Q: What does ML-r2SCAN meta-GGA give for orthorhombic Rh<sub>5</sub>Mo<sub>6</sub>MnLa<sub>6</sub>Sr<sub>3</sub> (space group Cmmm) (remark: probably metallic, and in good metals electrons carry most of the heat)?
A: The minimal lattice thermal conductivity (k<sub>min</sub>) is 0.478 W m⁻¹ K⁻¹.

Q: What does ML-r2SCAN meta-GGA give for monoclinic VNbMg<sub>2</sub>B<sub>6</sub> (space group P2/m) (remark: probably metallic, and in good metals electrons carry most of the heat)?
A: The minimal lattice thermal conductivity (k<sub>min</sub>) is 2.71 W m⁻¹ K⁻¹.

Task: estimate the ML-r2SCAN meta-GGA result for tetragonal PbPd<sub>2</sub>Lu<sub>2</sub> (space group P4/mbm) (remark: probably metallic, and in good metals electrons carry most of the heat).
Answer: minimal lattice thermal conductivity (k<sub>min</sub>) 0.487 W m⁻¹ K⁻¹

Q: What does ML-r2SCAN meta-GGA give for rhombohedral Sn<sub>4</sub>Mg<sub>3</sub> (space group R-3m) (remark: probably metallic, and in good metals electrons carry most of the heat)?
A: The minimal lattice thermal conductivity (k<sub>min</sub>) is 0.435 W m⁻¹ K⁻¹.

Q: What does ML-r2SCAN meta-GGA give for Y24CrNi7Sn4 (space group P4mm) (remark: probably metallic, and in good metals electrons carry most of the heat)?
A: The minimal lattice thermal conductivity (k<sub>min</sub>) is 0.578 W m⁻¹ K⁻¹.

Q: What does ML-r²SCAN+rVV10 give for monoclinic SnY<sub>4</sub>TeS<sub>2</sub> (space group P2/m) (remark: probably metallic, and in good metals electrons carry most of the heat)?
A: The minimal lattice thermal conductivity (k<sub>min</sub>) is 0.688 W m⁻¹ K⁻¹.

Q: What does ML-r2SCAN meta-GGA give for Th2Ru17 (space group R-3m) (remark: probably metallic, and in good metals electrons carry most of the heat)?
A: The minimal lattice thermal conductivity (k<sub>min</sub>) is 1.02 W m⁻¹ K⁻¹.

Task: estimate the ML-r2SCAN meta-GGA result for monoclinic Al<sub>4</sub>Co<sub>2</sub>MnLa (space group P2<sub>1</sub>) (remark: probably metallic, and in good metals electrons carry most of the heat).
Answer: minimal lattice thermal conductivity (k<sub>min</sub>) 1.07 W m⁻¹ K⁻¹

Q: What does ML-r2SCAN meta-GGA give for tetragonal AlMgBaGe<sub>2</sub> (space group I-4m2) (remark: probably metallic, and in good metals electrons carry most of the heat)?
A: The minimal lattice thermal conductivity (k<sub>min</sub>) is 0.626 W m⁻¹ K⁻¹.

Q: What does ML-r2SCAN meta-GGA give for monoclinic Cu<sub>6</sub>Ga<sub>3</sub>Mn<sub>6</sub>Ba<sub>3</sub>Ge<sub>5</sub> (space group Cm) (remark: probably metallic, and in good metals electrons carry most of the heat)?
A: The minimal lattice thermal conductivity (k<sub>min</sub>) is 0.704 W m⁻¹ K⁻¹.

Task: estimate the ML-r2SCAN meta-GGA result for Ra2LuSbO6 (space group Fm-3m).
Answer: minimal lattice thermal conductivity (k<sub>min</sub>) 1.08 W m⁻¹ K⁻¹

Task: estimate the ML-r2SCAN meta-GGA result for Mg4Pr3Sn (space group R-3m) (remark: probably metallic, and in good metals electrons carry most of the heat).
Answer: minimal lattice thermal conductivity (k<sub>min</sub>) 0.505 W m⁻¹ K⁻¹